Crystal  Symmetry  Theory  Result
Co3Ni13  Im-3m  ML-HSE06 hybrid DFT  estimated band gap Eg 0.00 eV
Pt2Ga3 deposited on Ga2AsSb(001)  -  ML-r2SCAN meta-GGA  specific interfacial energy 0.70 J m⁻²